Estimates from a network trained on simulations

- MnS$_2$ (space group Pnnm): ML-DFT-r2SCAN ε$_∞$ 12.8